interface between Zr2Ni and α-Ga2O3(0001) by ML-r2SCAN => interface energy -4.91 J/m^2
TiB2 (titanium diboride) in P6/mmm by ML-PBEsol => bulk resistivity at room temperature 5.9 μΩ·cm
Ag0.5K0.5NbO3–Sr0.5Ba0.5TiO3 heterointerface grown on SrTiO3(001) by an ML model of a dielectric-dependent hybrid + SOC (remark: this method failed a lab check) => valence band offset of the first layer with respect to the second layer 0.19 eV
ML BiOCl in contact with Nb(110) by ML-r2SCAN+rVV10 with HSE06 band edges (remark: this method failed a lab check) => electron Schottky barrier -0.45 eV
Al5Cr5S9Te6 in P-1 by ML-r2SCAN+rVV10 => K0 40.7 GPa
Cd4S5Sn6Te5 in Pbcm, carriers: holes by ML-HSE06 with spin-orbit coupling where it matters, averaged at 300 K => HSE06 mean hole effective mass mh* 0.40 m0
F24Ge15S4Sn(010) slab in Cm by ML-r2SCAN => surface energy 0.12 J/m^2
Ga2GeIr2 in P-3m1 by ML-r2SCAN => ħω_p 5.86 eV
Sn9VZr2 in F222 by ML-LDA => E_f -0.21 eV per atom
CuB2O4 in R-3 by ML-r2SCAN+U => K0 214 GPa
amorphous Mg55Si25Al20 oxide by ML-r2SCAN (remark: a learned potential made the glass) => ΔEf -2.95 eV per atom
GeTe3Y(101) slab in P2_1/c by ML-r2SCAN+rVV10 => ionisation energy 5.29 eV
amorphous S50As50 oxynitride with 33% N by ML-HSE06 (remark: a learned potential made the glass) => predicted bandgap with tail states 3.66 eV
amorphous Sc0.8Si0.2O1.6 on 4H-SiC by ML-r2SCAN with hybrid band edges (remark: a learned potential made the glass; this method failed a lab check) => electron barrier height 1.13 eV
LaNiW in Pbca by ML-r2SCAN => modulus of elasticity in shear 30.5 GPa
Pb2PdBr6 in P21/c by ML-HSE06 => predicted Eg 2.34 eV